Q: What does ML-r2SCAN+rVV10 give for the tungsten (110)–potassium bromide (001) interface (remark: this method failed a lab check)?
A: The interface separation energy is 0.45 J m-2.

Q: What does ML-r2SCAN+rVV10 give for the potassium (110)–gallium phosphate (01−12) interface (remark: this method failed a lab check)?
A: The interface separation energy is 1.24 J m-2.

Task: estimate the ML-r2SCAN+rVV10 result for the Pt3Sn (111)–diniobium carbide (0001) interface (remark: this method failed a lab check).
Answer: interface separation energy 4.87 J m-2

Q: What does ML-r2SCAN+rVV10 give for Sb(0001) on MoSi-ended Mo3Si(001) (A15 structure) (remark: this method failed a lab check)?
A: The interface separation energy is 1.75 J m-2.

Task: estimate the ML-r2SCAN+rVV10 result for Pt3Sn(111) on N-ended Ta2N(−12−11) (ε-Fe2N structure) (remark: this method failed a lab check).
Answer: interface separation energy 3.39 J m-2

Q: What does ML-r2SCAN+rVV10 give for Ca(111) on B-ended TiB2(0001) (aluminium diboride structure) (remark: this method failed a lab check)?
A: The interface separation energy is 3.76 J m-2.

Q: What does ML-r2SCAN+rVV10 give for the rhodium (001)–magnesium oxide (001) interface (remark: this method failed a lab check)?
A: The interface separation energy is 1.10 J m-2.

Task: estimate the ML-r2SCAN+rVV10 result for the iridium (111)–Ta-terminated ditantalum boride (001) interface (remark: this method failed a lab check).
Answer: interface separation energy 6.30 J m-2